# Learned estimates of DFT results for possibly hypothetical materials (not first-principles results)

With ML-r2SCAN+rVV10, we obtain for CoIr₂Pt (P4mm) a bulk modulus B_0 of 303 GPa.

With ML-DFT-r2SCAN, we obtain for YSc2Au3 (P4/mmm) an ω_p of 5.17 eV.

Calculations on amorphous Ir45Si28Zr27 oxide with ML-r2SCAN with HSE06's shift (remark: a learned potential made the glass; this method failed a lab check) yield an estimated E_g (Tauc) of 4.13 eV.

With ML-DFT-HSE06, we obtain for Sn₁₅IrMn₁₆ (R3m) an estimated band gap of 0.00 eV.

With ML-DFT-r2SCAN, we obtain for the (0001) surface of Bi (P63/mmc) a surface formation energy of 0.17 J m-2.

Calculations on Li₂PbHf₃N₄ (R3̄m) with ML-DFT-r2SCAN yield an estimated band gap of 0.00 eV.

Calculations on PtI₂(100) surface (P2₁/c) (from the bulk band edges) with ML-r2SCAN+rVV10 yield an ionisation energy of 5.62 eV.

With ML-r2SCAN+rVV10, we obtain for CdAgSeCl (R-3m) an effective mass of electrons of 0.212 mₑ.